These calculated values have been blurred a little, so none is exact

| Formula | Symmetry | System | Method | Remark | Result |
|---|---|---|---|---|---|
| In0.5Ga0.5As, with In and Ga in alternate (001) planes (the real alloy is mostly random) | - | In vacancy next to Si occupying one Ga site | approximate HSE06 | Si_Ga–v_In(-1) can rearrange into a lower defect; Si_Ga–v_In can rearrange into a lower defect | energy of the 0/-1 transition above the valence band top 0.66 eV |
| HfO2 | Pca21 | Si occupying one Hf site in the first coordination shell of F on the O sublattice | approximate HSE06 | - | thermodynamic +1/-1 level above the valence band 5.46 eV |